Output of a DFT surrogate for real and hypothetical materials (not simulated directly)

compound & space group & functional & hydrostatic pressure coefficient of the energy gap [meV/GPa] \\
\hline
cadmium lanthanum oxide (CdLa$_{2}$O$_{4}$) & Fd-3m, #227 & ML-r²SCAN & 22 \\
B10H15I3Br2N15 & P-1 & ML-r²SCAN+rVV10 & -28 \\
Sr$_{3}$As$_{2}$P$_{4}$H$_{12}$O$_{12}$ & C2/c, #15 & ML-r²SCAN+rVV10 & -30 \\
F1 Re1 Se3 & P2/c, #13 & ML-r²SCAN+rVV10 & -111 \\